compound, space group, system, theory, result
SrAl3(0001) surface, P63/mmc, -, ML-r2SCAN meta-GGA, γ_surf 0.8 J/m²
Fe7Ni, Im-3m, "Ni and Fe on each other's sites, charge: 0", ML-r2SCAN meta-GGA, formation energy of a close antisite pair -0.1 eV